Surrogate-model predictions

formula, theory, W_sep [J m⁻²]
HoTe(100) [Fm-3m]/NdHg(110) [Pm-3m], ML-estimated r2SCAN+rVV10, 1.33